formula; space group; functional; CBM effective mass [m0]
CsClO2; P3_121; ML-r²SCAN; 1.72